At the ML-r2SCAN level, LiTiO(AsO4) in Pnma (at 300 K) shows a lattice thermal conductivity (c) of 2.6 W/(m K).

At the ML-r2SCAN level, Co3Mo2Al2 in #21 shows an elastic constant (C44) of 122 GPa.

According to ML-r2SCAN, YLuAl2O6 in #152 has a highest polar longitudinal frequency of 793 cm-1.

According to ML-r2SCAN, RbFe5Ge3 in #63 has a largest atomic moment of 2.9 μB.

According to ML-r2SCAN, Mg2Ni3Si in Pmm2 has a daylight through a 10 nm film of 33 %.

At the ML-HSE06 level, Ca3GeV12O32 in #12 shows a density of 3.6 g/cm³.

At the ML-HSE06+D3 level, Cu3NbTe2Se2 in #35 shows a predicted band gap with spin-orbit coupling of 1.6 eV.

At the ML-r2SCAN level, BaAuGe in Pmmm shows a reflectance (550 nm) of 47 %.

According to ML-r2SCAN, NaGaSi in #148 has a highest plasma frequency of 1.3 eV.

At the ML-r2SCAN+rVV10 with HSE06 band edges level, F-43m NiMnSb(110) on P-3m1 Ag2BaS2(0001) (remark: this method failed a lab check) shows a hole barrier of 1.4 eV.

At the ML-r2SCAN level, ZnGa5Bi in #123 shows a resistivity times mean free path along worst axis of 10 ×10⁻¹⁶ Ω m².

At the ML-r2SCAN level, Al4Ti3O12 in #1 shows an elastic constant (C66) of 109 GPa.

At the ML-r2SCAN level, Eu3Ti(VO4)4 in #8 shows a magnetic moment of 0.73 μB per atom.

At the ML-r2SCAN+U level, Ca2CrSbO6 in P21/c (at 300 K) shows a tunnelling percent of conductivity of 7.

At the ML-r2SCAN level, Al3Ni5Pd6Au6 in #160 shows a volume of 14 Å³ per atom.

At the ML-r2SCAN+rVV10 with HSE06 band edges level, Immm RbO(011) on I-42d CuBS2(101) shows a conduction offset (film less substrate) of 1.3 eV.

At the ML-r2SCAN+U+rVV10 level, Te2H6MnO6 in #162 shows a largest spin moment within a sphere of 4.3 μB.

According to ML-r2SCAN shifted to the HSE06 gap+SOC, NdAgO2 in #194 has a refractive index at 589 nm (along c) of 2.1.

At the ML-r2SCAN level, Y4MgZn in P-43m shows a states at Fermi level of 1.0 per eV per atom.

According to ML-r2SCAN+rVV10, Pt(001) on TaSi2(11−21) (C40 structure) (remark: this method failed a lab check) has a contact angle of 6 degrees.

According to ML-HSE06, Cs4Te3Se in Pbam has an electronic polarisability of 50 Å³ per formula unit.

At the ML-r2SCAN level, Li4Ti2V3O10 in P-1 (at 300 K) shows a median speed (heat carriers) of 4.4 km/s.

At the ML-r2SCAN level, RbLa2NbO6 in #12 (300 K) shows a lattice thermal conductivity (c) of 3.2 W/(m K).

According to ML-r2SCAN+rVV10, TlRb2Ag2Cl7 in #139 has a reflectance (dip in reflectance) of 3 %.